{"formula": "barium radium oxide (BaRaO2)", "sg": "Cmcm", "case": "(010) facet, from the bulk band edges", "xc": "ML-r2SCAN", "ionization energy [eV]": 2.99}